# Estimates from a network trained on simulations for known or invented materials (not calculations)

ML-r2SCAN with HSE06 band edges predicts that V(Cu) in Cu2GaBSe4 in I-4, tetragonal (remark: further charges may be stable) has a transition level above valence band (0/-1) of 0.05 eV.

ML-r2SCAN+rVV10 gives CaMg2N2(0001) on AlP(100) (remark: this method failed a lab check) a work of separation of 1.66 J/m².

ML-r2SCAN+U gives YMg2Fe2F12 in P2_1/c, monoclinic a bulk modulus of 75 GPa.

ML-HSE06 hybrid DFT gives Sr7V4O17 in R-3m an electronic permittivity of 3.31.